Learned estimates of DFT results for real and hypothetical materials (not simulated directly)

ML-r²SCAN+rVV10 predicts that RbBi2 (Fd-3m) has a bulk modulus of 33.0 GPa.

ML-r2SCAN meta-GGA gives cubic Hf6Pd7Al16 (Fm-3m) a bulk modulus of 146 GPa.

ML-r2SCAN meta-GGA gives monoclinic Bi6C2O3Br (C2/m) a bulk modulus of 36.1 GPa.

ML-r²SCAN+U gives cubic Mg3O5Br (F-43m) a bulk modulus of 104 GPa.

ML-r2SCAN meta-GGA gives cubic SnHf3Zn2N (Fd-3m) a bulk modulus of 143 GPa.

ML-r2SCAN meta-GGA predicts that triclinic Hg2In30O46(O2) (P1) has a bulk modulus of 163 GPa.

ML-r2SCAN meta-GGA gives monoclinic CsK2Mn(PO4)2 (C2/m) a bulk modulus of 50.2 GPa.

ML-r2SCAN meta-GGA predicts that monoclinic Cu3GaAl2Se6 (C2) has a bulk modulus of 72 GPa.

ML-r2SCAN meta-GGA gives monoclinic Sc2Mn2Si2C (C2/m) a bulk modulus of 116 GPa.

ML-r²SCAN+rVV10 predicts that Rb4Sc12Se5S15 (C2/m) has a bulk modulus of 46.0 GPa.

ML-r2SCAN meta-GGA predicts that orthorhombic Li2Ge2O5 (Pbcn) has a bulk modulus of 71 GPa.

ML-r2SCAN meta-GGA predicts that tetragonal YCo2B2C (I4/mmm) has a bulk modulus of 190 GPa.

ML-r²SCAN+rVV10 predicts that cubic Ni2CdPb (Fm-3m) has a bulk modulus of 124 GPa.

ML-r2SCAN meta-GGA gives orthorhombic Er2CrS (Cmcm) a bulk modulus of 77 GPa.

ML-r2SCAN meta-GGA predicts that orthorhombic VRh4Pt4 (Pmmm) has a bulk modulus of 274 GPa.

ML-r²SCAN+rVV10 gives monoclinic Al14Zn7Ga2Te22Se7 (C2/c) a bulk modulus of 31.2 GPa.